# Surrogate-model predictions for possibly hypothetical materials (not first-principles results)

Calculations on triclinic LiTlI4O12 (space group P-1, No. 2) with ML-evGW0 yield a predicted energy gap of 4.62 eV.
Calculations on Mg14Al3CuGeO21 (space group P-1) with ML-GW (G₀W₀@r2SCAN) yield a predicted energy gap of 3.50 eV.
Calculations on orthorhombic EuCeK4F12 (space group C222_1, No. 20) with ML-HSE06 yield a predicted energy gap of 2.49 eV.
With ML-HSE06, we obtain for tetragonal RaRbF3 (space group P4/mbm, No. 127) a predicted energy gap of 6.96 eV.
With ML-HSE06, we obtain for tetragonal SnUS (space group I4/mmm, No. 139) a predicted energy gap of 0.00 eV.
Calculations on triclinic RuCuO3F (space group P-1, No. 2) with ML-HSE06 yield a predicted energy gap of 1.97 eV.
With ML-HSE06, we obtain for cubic WPb2CaO6 (space group Pa-3, No. 205) a predicted energy gap of 3.86 eV.
With ML-HSE06+D3, we obtain for SnBiO2Cl (space group I4mm) a predicted energy gap of 2.13 eV.
With ML-HSE06, we obtain for triclinic ReBrF3 (space group P-1, No. 2) a predicted energy gap of 2.52 eV.
With ML-G0W0 with spin-orbit coupling, we obtain for orthorhombic Zr2SbO6F (space group Imma, No. 74) a predicted energy gap of 4.96 eV.
Calculations on tetragonal NbZrSi2Te2 (space group P4mm, No. 99) with ML-HSE06 yield a predicted energy gap of 0.00 eV.
With ML-HSE06, we obtain for monoclinic C12H22CdP4O14 (space group C2/c, No. 15) a predicted energy gap of 5.91 eV.
With ML-HSE06, we obtain for K2PoCl6 (space group I4/m) a predicted energy gap of 4.03 eV.
With ML-HSE06, we obtain for monoclinic Bi2Pd2Ba (space group P2_1/m, No. 11) a predicted energy gap of 0.00 eV.
With ML-HSE06, we obtain for rhombohedral MnYRbSe3 (space group R3, No. 146) a predicted energy gap of 3.04 eV.
Calculations on orthorhombic Ag3EuLi4B2O8 (space group Pmmn, No. 59) with ML-HSE06 yield a predicted energy gap of 1.68 eV.